Estimated by a model fitted to DFT

rutile (TiO₂), La–Zn complex (La_{Ti}–Zn_{Ti})
functional: surrogate HSE06
remark: shallow levels aren't counted
(-/0) acceptor level above the valence band: 0.56 eV

tetragonal GeO₂, C–F complex (Cᵢ–Fᵢ)
functional: ML-HSE06
pair binding energy (Cᵢ (q = +4) + Fᵢ (q = -1) → (Cᵢ-Fᵢ) (q = +3), > 0 is attractive): 2.37 eV

SiC (F-43m), Mg migration by the vacancy mechanism, 3C, on C's site, paired with a vacancy of C, charge -2
functional: ML-estimated r2SCAN
migration barrier: 4.76 eV

cadmium telluride CdTe (F4̄3m), Hf diffusing interstitially, zinc-blende, net charge +4
functional: ML-predicted HSE06
migration barrier: 1.53 eV

zincblende GaAs (F4̄3m), Ni–vacancy complex (Ni_{Ga}–V_{As})
functional: ML-predicted HSE06
pair binding energy (Ni_{Ga} (q = -1) + V_{As} (q = -1) → (Ni_{Ga}-V_{As}) (q = -2), > 0 is attractive): 0.28 eV

lanthanum aluminum oxide LaAlO₃ (R3̄c), Ba diffusing interstitially, rhombohedral, doubly positive
functional: ML-predicted r2SCAN
migration barrier: 2.01 eV

2H-MoS2 (P63/mmc), interstitial H next to interstitial Mn
functional: ML-HSE06
remark: shallow levels aren't counted
(0/+) donor level below the conduction band: 0.35 eV

As1 B1 (F4̄3m), diffusion of the Ni_{B}-V_{B} complex, zinc-blende, singly positive
functional: estimated HSE06
migration barrier: 3.46 eV

indium gallium zinc oxide InGaZnO₄ (P2/m), Sc–H complex (Sc_{Zn}–Hᵢ), an ordered alloy
functional: estimated HSE06
pair binding energy (Sc_{Zn} (q = +1) + Hᵢ (q = +1) → (Sc_{Zn}-Hᵢ) (q = +2), > 0 is attractive): -0.22 eV

alpha-quartz SiO₂, Sc–Zr complex (Sc_{Si}–Zr_{Si})
functional: ML-HSE06
remark: shallow levels aren't counted
(-/0) acceptor level above the valence band: 1.9 eV

zinc-blende InP (F-43m), vacancy of In next to interstitial Be
functional: ML-predicted HSE06
pair binding energy (neutral pair from neutral constituents, > 0 is attractive): 4.1 eV

corundum (Al₂O₃), C–K complex (C_{O}–K_{Al})
functional: ML-HSE06
pair binding energy (C_{O} (q = 0) + K_{Al} (q = -2) → (C_{O}-K_{Al}) (q = -2), > 0 is attractive): 1 eV

zincblende ZnS, Al–P complex (Al_{Zn}–P_{Zn})
functional: ML-HSE06
pair binding energy (Al_{Zn} (q = +1) + P_{Zn} (q = +1) → (Al_{Zn}-P_{Zn}) (q = +2), > 0 is attractive): -0.24 eV

SnO2 (P42/mnm), Mo migration by the interstitial mechanism, rutile, charge +2
functional: estimated r2SCAN
migration barrier: 1.29 eV

β-Ga₂O₃ (C2/m), Ba–Cl complex (Ba_{Ga}–Cl_{O})
functional: ML-predicted HSE06
pair binding energy (Ba_{Ga} (q = +1) + Cl_{O} (q = +1) → (Ba_{Ga}-Cl_{O}) (q = +2), > 0 is attractive): 0.2 eV

monoclinic ZrO₂ (P2₁/c), Al–Ba complex (Al_{Zr}–Ba_{Zr})
functional: surrogate HSE06
pair binding energy (Al_{Zr} (q = -1) + Ba_{Zr} (q = -2) → (Al_{Zr}-Ba_{Zr}) (q = -3), > 0 is attractive): 0.57 eV

YF3 (Pnma), Sc migration by the interstitial mechanism, orthorhombic, charge +3
functional: ML-estimated r2SCAN
migration barrier: 2 eV

W (Im-3m), Sb migration by the vacancy mechanism, bcc, on W's site, paired with a vacancy of W
functional: ML-predicted r2SCAN
migration barrier: 2.28 eV

magnesium oxide MgO (Fm3̄m), Cd–La complex (Cd_{Mg}–La_{Mg})
functional: estimated HSE06
remark: shallow levels aren't counted
(+/2+) double donor level above the valence band: 0.57 eV

HfZrO4 (Pc), C on Hf's site next to S on O's site, an ordered alloy
functional: surrogate HSE06
pair binding energy (C_{Hf} (q = -2) + S_{O} (q = 0) → (C_{Hf}-S_{O}) (q = -2), > 0 is attractive): 2.06 eV

diamond cubic Si (Fd3̄m), vanadium interstitial defect next to a vanadium interstitial defect
functional: ML-predicted HSE06
remark: shallow levels aren't counted
(+/2+) double donor level above the valence band: 0.42 eV

CaF2 (Fm-3m), Hf on Ca's site next to Y on Ca's site
functional: ML-HSE06
remark: shallow levels aren't counted
(2-/-) double acceptor level above the valence band: 9.33 eV

wurtzite ZnO (P6₃mc), N–S complex (N_{O}–S_{O})
functional: ML-estimated HSE06
pair binding energy (neutral pair from neutral constituents, > 0 is attractive): 0.19 eV

wurtzite GaN (P63mc), Cd on Ga's site next to Ti on Ga's site
functional: estimated HSE06
pair binding energy (Cd_{Ga} (q = 0) + Ti_{Ga} (q = +1) → (Cd_{Ga}-Ti_{Ga}) (q = +1), > 0 is attractive): 0.25 eV

polar orthorhombic HfO₂ (Pca2₁), C–Si complex (C_{Hf}–Si_{O})
functional: ML-estimated HSE06
pair binding energy (neutral pair from neutral constituents, > 0 is attractive): 3.6 eV

wurtzite AlN, As–Be complex (As_{Al}–Be_{Al})
functional: ML-predicted HSE06
pair binding energy (neutral pair from neutral constituents, > 0 is attractive): 2.82 eV

cobalt silicide CoSi₂ (Fm3̄m), diffusion of the Zr_{Si}-V_{Si} complex, fluorite-type
functional: ML-predicted r2SCAN
migration barrier: 2.03 eV

β-Si₃N₄, Hf–P complex (Hf_{Si}–P_{Si})
functional: ML-estimated HSE06
pair binding energy (neutral pair from neutral constituents, > 0 is attractive): 0.95 eV

GaP (F-43m), Ta migration by the interstitial mechanism, zinc-blende, charge 0
functional: ML-predicted HSE06
migration barrier: 1.61 eV

2H-WS₂ (P6₃/mmc), Ta–Zr complex (Ta_{W}–Zr_{W})
functional: ML-predicted HSE06
pair binding energy (Ta_{W} (q = -1) + Zr_{W} (q = -1) → (Ta_{W}-Zr_{W}) (q = -2), > 0 is attractive): -0.53 eV

romarchite (SnO), P–Te complex (P_{O}–Te_{O})
functional: estimated HSE06
pair binding energy (neutral pair from neutral constituents, > 0 is attractive): 0.48 eV

CuAu-I ordered InGaAs₂, P–Ti complex (P_{In}–Ti_{Ga}), an ordered alloy
functional: ML-HSE06
remark: shallow levels aren't counted
(+/3+) transition level above the valence band: 0.19 eV